Estimates for ideal, clean interfaces

With ML-r2SCAN+rVV10, we obtain for Ti$_{2}$GaC(0001) on PtP$_{2}$(110) (remark: this method failed a lab check: work of separation) an interfacial work of separation of 4.31 J m⁻².
With ML-r2SCAN+rVV10, we obtain for LaCd(111) on AlN(11-20) (remark: this method failed a lab check: work of separation) an interfacial work of separation of 1.57 J m⁻².
Calculations on IrGe$_{4}$(10-10) on TaNi$_{2}$(001) with ML-r2SCAN+rVV10 yield an interfacial work of separation of 3.34 J m⁻².
Calculations on CoGa$_{3}$(100) on MoB(001) with ML-r2SCAN+rVV10 yield an interfacial work of separation of 3.14 J m⁻².
With ML-r2SCAN+rVV10, we obtain for YB$_{12}$(111) on Hf$_{2}$Ge(112) an interfacial work of separation of 5.11 J m⁻².
Calculations on ZrPtGe(001) on tetragonal GeO$_{2}$(110) with ML-r2SCAN+rVV10 (remark: this method failed a lab check: work of separation) yield an interfacial work of separation of 1.25 J m⁻².
With ML-r2SCAN+rVV10, we obtain for Cu$_{3}$Ge(001) on LaS(100) an interfacial work of separation of 1.73 J m⁻².
Calculations on ZnO(11-20) on ZnSiAs$_{2}$(100) with ML-r2SCAN+rVV10 yield an interfacial work of separation of 0.61 J m⁻².
Calculations on RuAl(110) on TiGe$_{2}$(010) with ML-r2SCAN+rVV10 yield an interfacial work of separation of 3.42 J m⁻².
With ML-r2SCAN+rVV10, we obtain for HfSi(110) on NbRh$_{3}$(100) an interfacial work of separation of 4.24 J m⁻².
With ML-r2SCAN+rVV10, we obtain for ScPt$_{3}$(100) on Ir$_{2}$Si(100) an interfacial work of separation of 4.41 J m⁻².
With ML-r2SCAN+rVV10, we obtain for RuAl(100) on Ti$_{6}$O(0001) an interfacial work of separation of 6.45 J m⁻².
With ML-r2SCAN+rVV10, we obtain for TiAl(001) on Nb$_{3}$B$_{2}$(111) an interfacial work of separation of 5.06 J m⁻².
Calculations on MoC(10-10) on MoN(10-11) with ML-r2SCAN+rVV10 yield an interfacial work of separation of 4.18 J m⁻².
Calculations on Mo(100) on tetragonal ZrO$_{2}$(101) with ML-r2SCAN+rVV10 (remark: this method failed a lab check: work of separation) yield an interfacial work of separation of 2.37 J m⁻².
With ML-r2SCAN+rVV10, we obtain for Mo$_{3}$Al$_{2}$C(100) on HgI$_{2}$(001) (remark: this method failed a lab check: work of separation) an interfacial work of separation of 1.29 J m⁻².
With ML-r2SCAN+rVV10, we obtain for NbTe$_{4}$(111) on Te$_{2}$O$_{5}$(10-1) (remark: this method failed a lab check: work of separation) an interfacial work of separation of 0.87 J m⁻².
With ML-r2SCAN+rVV10, we obtain for P4/mcc NbTe4(110) on Fm-3m Al(100) an interfacial work of separation of 0.73 J m⁻².
With ML-r2SCAN+rVV10, we obtain for Nb$_{3}$Pt(111) on TaC(100) an interfacial work of separation of 3.38 J m⁻².
Calculations on In(101) on Zn(0001) with ML-r2SCAN+rVV10 yield an interfacial work of separation of 0.99 J m⁻².
Calculations on fcc Co(100) on rhombohedral GeTe(11-20) with ML-r2SCAN+rVV10 (remark: this method failed a lab check: work of separation) yield an interfacial work of separation of 2.21 J m⁻².
With ML-r2SCAN+rVV10, we obtain for Ge(110) on CaF$_{2}$(110) an interfacial work of separation of 0.57 J m⁻².
Calculations on Ho$_{2}$O$_{2}$Se(0001) on BAs(111)B with ML-r2SCAN+rVV10 yield an interfacial work of separation of 1.4 J m⁻².
With ML-r2SCAN+rVV10, we obtain for ZrC(100) on Sr(10-11) an interfacial work of separation of 1.44 J m⁻².